Rough figures, taken from calculations and perturbed at random.

This section concerns Mo0.25W0.75S2 on HfS2, whose CBO (Mo<sub>0.25</sub>W<sub>0.75</sub>S<sub>2</sub> − HfS<sub>2</sub>) in approximate r2SCAN+rVV10 with HSE06 band edges is 0.16 eV.
The upper-bound migration barrier for 3D percolation obtained with approximate r²SCAN for Mo migration by the interstitial mechanism in ZrSiO4 (I41/amd, zircon-type, charge +2, unpaired electrons: 2) is 4.05 eV.
At the approximate HSE06 level, the energy barrier for three-dimensional migration for platinum hopping between interstitial positions in rhombohedral LaAlO<sub>3</sub> (R-3c, net charge 0) is about 1.27 eV.
In the approximate r²SCAN description of helium hopping between interstitial positions in ordered crystalline InGaZnO<sub>4</sub> (P2/m, net charge 0), the (0 0 1) in-plane migration barrier (upper bound) is about 1.20 eV.
Within approximate r2SCAN+rVV10 with HSE06 band edges, the VBO (GaSb − Ta<sub>3</sub>N<sub>5</sub>) for the GaSb (110)/Ta<sub>3</sub>N<sub>5</sub> (001) interface comes to 1.21 eV.
